# Neural-network predictions for real and hypothetical materials

Compound; Space group; Functional; Bulk modulus [GPa]
BiPt3O8 (bismuth platinum oxide); P63mc; ML-r²SCAN; 94